F-43m BAs(111)B on I-42m Cu2HgGeS4(001); ML-r2SCAN+rVV10 with HSE06 band edges; hole barrier from BAs into Cu₂HgGeS₄ 0.84 eV
P6₃/mmc InGaO₃ (112̄0) deposited on I4/mmm Ba₄As₂O (101); ML-r2SCAN+rVV10 with HSE06 band edges; hole barrier from InGaO₃ into Ba₄As₂O -2.99 eV